Estimates, from a fitted model

Columns: ML-estimated static dielectric constant; ML-estimated coefficient of thermal conductivity [W/mK]; ML-estimated highest optical phonon frequency [cm-1]; ML-estimated band-gap energy [electron volts]; ML-estimated bulk modulus [gigapascals]
BaCeSbO | 22 1.36 388 0.9 53
Ba1.85Sr0.15TbNbCe0.018O6.04 | 41 2.27 807 3.7 142
Bi2Ca2O2S3 | 43 1.34 564 1.7 48.9
WRh2Y9Gd3O24 | 17 1.89 745 2.4 158
Ge0.92Cd0.08S | 20 1.15 342 1.7 33.7
Ga2Si2Bi4O13 | 34 1.80 996 3.4 97
CuH6S3CN2 | 5.2 1.52 3416 2.7 15.3
YNdO3 | 22 2.53 607 5.4 149
PdCa6O8 | 11 4.20 560 2.5 118
Cs3Te2F15 | 4.8 1.02 636 6.0 11.0
rhombohedral Rb2SnLi6O6 [R-3, #148] | 10 2.27 632 4.8 68
ZrNb2ZnO8 | 26 1.90 856 4.0 180
WCs4Se3O14 | 7.1 0.96 979 4.1 20.9
Ba2Ce0.0144La0.0036NbO6.036Yb | 35 3.00 756 3.9 137
Li2CaV4O12 | 9 2.20 1002 2.8 49.5
monoclinic NbLaS4 [P2_1/c, #14] | 21 1.27 418 1.6 66
Cu2Sc6O11 | 15 6.1 708 2.7 166
Gd(NO3)3 | 5.9 1.82 1601 5.1 32.7
orthorhombic NbTiTbO6 [Pnma, #62] | 32 1.97 879 3.4 149
SrHf0.1Ti0.9O3 | 270 6.6 680 3.2 168
Fe2SrAs4O14 | 10 3.32 980 2.3 71
Cr3Ta5Li6O20 | 20 2.46 850 3.0 142
Te0.05Ge0.95O2 | 10 11.1 942 4.5 85
Ti4Zn2Ga2Co3O16 | 18 2.37 759 2.3 176